Task: estimate the ML-r²SCAN result for Gd5As2O10Br (C2/m, monoclinic).
Answer: estimated min. direct gap 3.54 eV

Q: What does ML-HSE give for Ca6P3HI2 (P-3m1, trigonal)?
A: The estimated min. direct gap is 2.60 eV.

Q: What does ML-r²SCAN give for BaMg3BeB2O8 (Pbca, orthorhombic)?
A: The estimated min. direct gap is 5.65 eV.

Task: estimate the ML-r²SCAN+rVV10 result for Cs4CaMgI4Br4 (P-1, triclinic).
Answer: estimated min. direct gap 4.30 eV

Q: What does ML-HSE give for SrMnPF (P4/nmm)?
A: The estimated min. direct gap is 1.91 eV.

Q: What does ML-HSE give for BrF (Cmc21)?
A: The estimated min. direct gap is 3.39 eV.

Q: What does ML-HSE give for Sr3H2Si2O6 (Pmn21, orthorhombic)?
A: The estimated min. direct gap is 6.24 eV.

Task: estimate the ML-HSE result for C22H12F2N2O (P-1, triclinic).
Answer: estimated min. direct gap 2.64 eV